Surrogate-model predictions

We ran estimated r2SCAN+rVV10 on Be(0001) (P63/mmc) on a K2PdCl4(100) (P4/mmm) substrate (remark: this method failed a lab check: work of separation) and found that its ideal work of separation is 0.18 J/m².
When the Ru(0001)/CaO(110) (rock salt type) interface is calculated with estimated r2SCAN+rVV10 (remark: this method failed a lab check: a work of adhesion's change between two substrates), the ideal work of separation is 1.62 J/m².
We ran estimated r2SCAN+rVV10 on the Ta(110)/C(001) (diamond structure) interface (remark: this method failed its lab check) and found that its ideal work of separation is 4.45 J/m².
When Pm-3n W(110) on P-3m1 Zr5Te6(11-20) is calculated with estimated r2SCAN+rVV10, the ideal work of separation is 3.03 J/m².
When Ca4P2O(001) (I4/mmm) on a CaSe(100) (Fm-3m) substrate is calculated with estimated r2SCAN+rVV10, the ideal work of separation is 0.62 J/m².
When LaCuO3(01-12) (R-3c) on a ZrSe3(001) (P21/m) substrate is calculated with estimated r2SCAN+rVV10 (remark: this method failed a lab check: work of separation), the ideal work of separation is 0.63 J/m².
We ran estimated r2SCAN+rVV10 on P63/mmc Tm(10-11) on Im-3m W(110) and found that its ideal work of separation is 3.7 J/m².
We ran estimated r2SCAN+rVV10 on I4/mmm SnF4(001) on Fm-3m SrF2(111) and found that its ideal work of separation is 0.19 J/m².
We ran estimated r2SCAN+rVV10 on TiSb2(101) (I4/mcm) on a Ti2InN(10-10) (P63/mmc) substrate and found that its ideal work of separation is 1.39 J/m².
We ran estimated r2SCAN+rVV10 on TaVO5(100) (Pnma) on a Cs2Se3(110) (Cmc21) substrate and found that its ideal work of separation is 0.35 J/m².
When Na(110) (Im-3m) on a RuTe2(110) (Pa-3) substrate is calculated with estimated r2SCAN+rVV10 (remark: this method failed a lab check: work of separation), the ideal work of separation is 1.29 J/m².
We ran estimated r2SCAN+rVV10 on RuAl(100) (Pm-3m) on a CaTe(100) (Fm-3m) substrate (remark: this method failed a lab check: work of separation) and found that its ideal work of separation is 2 J/m².